ML-r2SCAN gives Ge1 N1 Sc1 [No. 139] a bulk modulus B of 125 GPa.
ML-r2SCAN gives N5 Nb1 W1 Zr1 [No. 61] a bulk modulus B of 195 GPa.
ML-r2SCAN gives C6H15ClN2O [No. 4] a bulk modulus B of 14 GPa.
ML-r2SCAN predicts that In1 N3 Ta2 Zr2 [No. 160] has a bulk modulus B of 219 GPa.
ML-r2SCAN predicts that N1 P1 Zn3 [No. 221] has a bulk modulus B of 119 GPa.
ML-r2SCAN predicts that Mn3Ru4Sb [I4/mmm] has a bulk modulus B of 214 GPa.
ML-r2SCAN+rVV10 predicts that Ag1 Ca3 [No. 63] has a bulk modulus B of 24 GPa.
ML-r2SCAN gives Ca4MgAgZn2 [R-3m] a bulk modulus B of 34 GPa.
ML-r2SCAN gives Al3 Au1 Ba2 Zn4 [No. 115] a bulk modulus B of 54 GPa.
ML-r2SCAN gives As1 O5 V1 [No. 9] a bulk modulus B of 48 GPa.
ML-r2SCAN gives SrPd6As2 [P4/mmm] a bulk modulus B of 107 GPa.
ML-r2SCAN+rVV10 predicts that Ba1 Cl1 F1 [No. 129] has a bulk modulus B of 50 GPa.
ML-r2SCAN+rVV10 predicts that Ag2 Au1 Sb1 Se4 [No. 82] has a bulk modulus B of 52 GPa.
ML-r2SCAN+rVV10 gives Sr3Pm3TlSnN2 [R-3m] a bulk modulus B of 64 GPa.
ML-r2SCAN predicts that K1 S8 V4 [No. 187] has a bulk modulus B of 31 GPa.
ML-r2SCAN predicts that Sr3TcO6 [Cm] has a bulk modulus B of 95 GPa.
ML-r2SCAN+rVV10 gives Ga6 Pd3 Po2 [No. 12] a bulk modulus B of 56 GPa.
ML-r2SCAN gives Ba3 Lu2 O6 [No. 64] a bulk modulus B of 89 GPa.
ML-r2SCAN gives TiVCoHg [P4/nmm] a bulk modulus B of 118 GPa.
ML-r2SCAN predicts that Li30Sc2Zn9P18 [P-43m] has a bulk modulus B of 57 GPa.
ML-r2SCAN+rVV10 gives Nb1 Te16 Ti1 W8 [No. 166] a bulk modulus B of 51 GPa.
ML-r2SCAN gives Be3 C2 Cu1 [No. 189] a bulk modulus B of 188 GPa.
ML-r2SCAN gives Au1 Sc1 Ta1 [No. 229] a bulk modulus B of 140 GPa.
ML-r2SCAN+rVV10 gives C3H13CaO11P [P21] a bulk modulus B of 35 GPa.